Estimates from a network trained on simulations:

[ML-r²SCAN] monoclinic CoNb6Ru5 in C2/m: heat of formation = -0.23 eV per atom